Machine-learning estimates, not calculations

surrogate DFT-HSE06 gives a defect pair of a Mn interstitial and Li on the Hf site in monoclinic HfO<sub>2</sub> (P2<sub>1</sub>/c, No. 14) an E<sub>bind</sub> for neutral pair from neutral constituents (energy released on pairing) of 7.47 eV. ML-DFT-HSE06 gives a defect pair of O on the N site and I on the N site in GaN an E<sub>bind</sub> for Fermi level at the conduction band minimum (energy released on pairing) of 0.32 eV. ML-DFT-HSE06 predicts that a defect pair of Cu on the Si site and Au on the Si site in 4H-SiC (P6<sub>3</sub>mc, No. 186) has an E<sub>bind</sub> for (Au<sub>Si</sub>–Cu<sub>Si</sub>)[+] formed from Au<sub>Si</sub>[+] + Cu<sub>Si</sub>[0] (energy released on pairing) of 0.42 eV. ML-DFT-HSE06 gives a defect pair of Mg on the In site and Ag on the In site in c-In<sub>2</sub>O<sub>3</sub> an E<sub>bind</sub> for neutral pair from neutral constituents (energy released on pairing) of 0.95 eV. ML-DFT-HSE06 gives a defect pair of N on the O site and In on the Hf site in ordered Hf<sub>0.5</sub>Zr<sub>0.5</sub>O<sub>2</sub> (Pc, No. 7) (an ordered alloy) an E<sub>bind</sub> for Fermi level at the conduction band minimum (energy released on pairing) of -0.15 eV. estimated DFT-HSE06 gives a defect pair of Sn on the Si site and Re on the Si site in quartz (SiO<sub>2</sub>) (P3<sub>2</sub>21, No. 154) an E<sub>bind</sub> for Fermi level in the middle of the gap (energy released on pairing) of 0.17 eV. ML-DFT-HSE06 predicts that a defect pair of Zn on the Si site and Mg on the Hf site in HfSiO<sub>4</sub> (I4<sub>1</sub>/amd, No. 141) has an E<sub>bind</sub> for Fermi level in the middle of the gap (energy released on pairing) of -1.44 eV. ML-DFT-HSE06 predicts that H on Ge's site next to Ru on Ge's site in zinc-blende SiGe (F-43m) (an ordered alloy) has an E<sub>bind</sub> for neutral pair from neutral constituents (energy released on pairing) of 1.51 eV. surrogate DFT-HSE06 predicts that a defect pair of a Cr interstitial and B on the Ga site in GaP has an E<sub>bind</sub> for Fermi level at the conduction band minimum (energy released on pairing) of 0.34 eV. ML-estimated DFT-HSE06 gives a defect pair of a Na interstitial and a H interstitial in α-quartz GeO<sub>2</sub> (P3<sub>1</sub>21, No. 152) an E<sub>bind</sub> for Fermi level in the middle of the gap (energy released on pairing) of -0.58 eV. estimated DFT-HSE06 predicts that a defect pair of a Cr interstitial and Sc on the Al site in alpha-Al<sub>2</sub>O<sub>3</sub> (R-3c, No. 167) has an E<sub>bind</sub> for Fermi level at the conduction band minimum (energy released on pairing) of 1.13 eV. surrogate DFT-HSE06 gives Fe on Ga's site next to Mo on Ga's site in beta-Ga2O3 (C2/m) an E<sub>bind</sub> for (Fe<sub>Ga</sub>–Mo<sub>Ga</sub>)[+] formed from Fe<sub>Ga</sub>[0] + Mo<sub>Ga</sub>[+] (energy released on pairing) of 0.01 eV. estimated DFT-HSE06 gives C on N's site next to C on Si's site in β-Si3N4 (P63/m) an E<sub>bind</sub> for Fermi level in the middle of the gap (energy released on pairing) of 1.34 eV. ML-estimated DFT-HSE06 gives C on N's site next to interstitial Cl in wurtzite AlN (P63mc) an E<sub>bind</sub> for (C<sub>N</sub>–Cl<sub>i</sub>)[2-] formed from C<sub>N</sub>[-] + Cl<sub>i</sub>[-] (energy released on pairing) of -0.16 eV.